{"formula": "rhombohedral CoPa₆Ru", "sg": "R3̄", "xc": "ML-r2SCAN", "N(EF) [per eV per atom]": 1.36}
{"formula": "orthorhombic Ni₂RuY", "sg": "Pmmn", "xc": "ML-r2SCAN", "N(EF) [per eV per atom]": 0.710}
{"formula": "rhombohedral As₄BaFeMnNi₂Sr", "sg": "R3m", "xc": "ML-r2SCAN", "N(EF) [per eV per atom]": 0.382}
{"formula": "orthorhombic IrMg₆", "sg": "Cmcm", "xc": "ML-r2SCAN", "N(EF) [per eV per atom]": 0.396}
{"formula": "tetragonal CoGe₃Zr", "sg": "I4mm", "xc": "ML-r2SCAN", "N(EF) [per eV per atom]": 0.285}
{"formula": "tetragonal GeOs₄Sc₅", "sg": "P4/mmm", "xc": "ML-r2SCAN", "N(EF) [per eV per atom]": 0.460}
{"formula": "CrPAs", "sg": "P-62m", "xc": "ML-r2SCAN", "N(EF) [per eV per atom]": 0.214}
{"formula": "tetragonal BaIn₅Ir₆Ti", "sg": "P4/mmm", "xc": "ML-r2SCAN", "N(EF) [per eV per atom]": 0.372}
{"formula": "hexagonal AgInPd₃Sr", "sg": "P6̄m2", "xc": "ML-r2SCAN", "N(EF) [per eV per atom]": 0.320}
{"formula": "tetragonal Ag₃CuPd₆Zn", "sg": "P4/nmm", "xc": "ML-r2SCAN", "N(EF) [per eV per atom]": 0.398}
{"formula": "hexagonal Au₂BC₂InSc₄", "sg": "P6₃/mmc", "xc": "ML-r2SCAN", "N(EF) [per eV per atom]": 0.459}
{"formula": "cubic Hf₁₁Ir₄", "sg": "Fm3̄m", "xc": "ML-r2SCAN", "N(EF) [per eV per atom]": 0.83}